bilayer of TaS5
functional: ML-r2SCAN+rVV10
remark: this method failed a lab check
work of separation W_sep: 0.283 J/m^2

bilayer of CrSbSe4
functional: ML-r2SCAN+rVV10
remark: this method failed a lab check
work of separation W_sep: 0.304 J/m^2